# ML estimates for possibly hypothetical materials

With ML-DFT (r2SCAN), we obtain for Al1 P1 Te1 Zn1 (R3m, No. 160) (remark: without LO-TO splitting) an ω_max(Γ) of 409 cm⁻¹.

Calculations on Cu2 O8 Si3 (C2/m, No. 12) with ML-DFT (r2SCAN) (remark: without LO-TO splitting) yield an ω_max(Γ) of 913 cm⁻¹.

Calculations on Ba3YTiS6 (R-3c) with ML-r2SCAN+rVV10 (remark: without LO-TO splitting) yield an ω_max(Γ) of 333 cm⁻¹.

With ML-DFT (r2SCAN), we obtain for Mg2 O4 Pd1 (Pc, No. 7) (remark: without LO-TO splitting) an ω_max(Γ) of 651 cm⁻¹.